Typical ML-estimated volume per atom V₀ of Er$_{0.92}$Tb$_{0.08}$: 30.6 Å³/atom

The ML-estimated volume per atom exhibited by NiSb2F12 is 13.32 Å³.

TlAg$_3$Se$_2$ displays an ML-estimated volume per atom of 22.9 Å³.

Using CsAl$_2$Zn$_3$Br$_6$Cl$_7$? Its ML-estimated volume per atom is 32 Å³.

Nominal ML-estimated volume per atom of Zn2GeSe4: 24.3 Å³

The material of interest, K$_6$Sr$_{12}$Hf$_6$Hg$_3$N$_{20}$, has an ML-estimated mean atomic volume of 17.9 Å³.

The ML-estimated volume per atom of NaBN4O12 is generally given as 12.37 Å³.

SrAsTe: ML-estimated volume per atom = 30.6 Å³/atom

Panel (b): Sr$_2$TmScO$_6$, room-temperature ML-estimated volume per atom 14.06 Å³.

ML-estimated average volume per atom (Cr4F20Mn3Na2 [P21/c]): 13.4 Å³ per atom

Sr$_3$MgTa$_2$O$_9$ -> ML-estimated volume per atom: 12.9 Å³ per atom

The ML-estimated volume per atom of C7S1.94P0.06N2F5 has a value of 13.63 Å³.

intermetallic ErIn2Ir's ML-estimated volume per atom is 21.4 Å³.